Predictions of a model fitted to DFT for known or invented materials

glassy silicon tantalum magnesium oxynitride (Si0.55Ta0.42Mg0.03O1.81N0.247)
functional: ML-r²SCAN
remark: a learned potential made the glass
predicted bandgap with tail states: 3.0 eV

Ti2TaIn2 (space group R3m)
functional: ML-GGA-PBEsol
bulk elastic modulus: 121 GPa

CuZn(110)–MgF2(100) interface
functional: ML-r2SCAN+rVV10 with HSE06 band edges
Schottky barrier height for electrons: 2.7 eV

Sr3Zn9Ir2Pt (space group #129)
functional: ML-r²SCAN
bulk elastic modulus: 72 GPa

Mg2Si2As3N (space group C2), (001) surface, from the bulk band edges
functional: ML-HSE
ionization potential (IP): 5.0 eV

Rb2(SH)(SeH) (space group #6), (111) surface
functional: ML-r2SCAN+rVV10
surface energy: 0.2 J/m2

Sr3Al2As4 (space group C2/c), Al on Sr's site
functional: ML-r2SCAN with HSE06 band edges
remark: further charges may be stable
trap level E_t − E_v (0/1-): 1.2 eV

Tl2Ac2Ti3O10 (space group #139)
functional: ML-r2SCAN+rVV10
m_h*: 1.2 mₑ

Bi2BaTe4 (space group #1)
functional: ML-r2SCAN and r2SCAN+rVV10
static k value: 43

Li5MgCa3GeSb2 (space group #44)
functional: ML-r2SCAN+rVV10
predicted band gap: 0.0 eV

Rb2MnV2O7 (space group P42/mnm)
functional: ML-r2SCAN+rVV10
m_h*: 20 mₑ

Ge/Zn0.125Cd0.25Mg0.625S heterojunction on Si0.25Ge0.75(110)
functional: ML-HSE06 + spin-orbit coupling
remark: this method failed a lab check
conduction band step from Ge to Zn0.125Cd0.25Mg0.625S: 0.1 eV

Ru3Co4(110) slab (space group #139)
functional: an ML model of the study of adsorption in HSE06+D4 (starting from r2SCAN's structures)
adsorption energy E_ads of HCOO calculated using HSE06 with the D4 dispersion correction: -1.9 eV

Sc3GaCuHg (space group #164)
functional: ML-r²SCAN
E_f: -0.4 eV per atom

PrZn3(310) slab (space group #221)
functional: ML-r²SCAN
vacuum work function: 3.3 eV

amorphous SiO2/HfO2 with an oxide layer of 75% Sm and 25% Tb
functional: ML-r²SCAN
remark: a learned potential made the glass; this method failed a lab check; the HfO2 is largely crystalline
gate threshold voltage shift: -0.48 V

GaN channel with an amorphous Nb0.9Zr0.1O2.45 dielectric
functional: ML-r2SCAN with hybrid band edges
remark: a learned potential made the glass; this method failed a lab check
electron injection barrier: 0.8 eV

I in Al at 750 K
functional: ML-r²SCAN
GB segregation free energy: -1.8 eV

K3LaBi2O6 (space group #164)
functional: ML-HSE
predicted band gap: 4.1 eV

Sr4ZnGa3 (space group I4/mmm), neutral Sr vacancy, Sr-rich
functional: ML-r²SCAN
formation enthalpy: 1.8 eV

glassy Si0.67W0.2Zr0.13Ox
functional: ML-r2SCAN+rVV10
remark: a learned potential made the glass
mass density: 3.4 g/cm^3

SrRuAl4 (space group #51)
functional: ML-r²SCAN
bulk elastic modulus: 64 GPa

GeS monolayer/CoSi2(111) interface
functional: ML-r2SCAN+rVV10 with HSE06 band edges
remark: this method failed a lab check
Schottky barrier height for electrons: 1.3 eV

KCr5Se8(103) slab (space group #12), from the bulk band edges
functional: ML-HSE
ionization potential (IP): 5.3 eV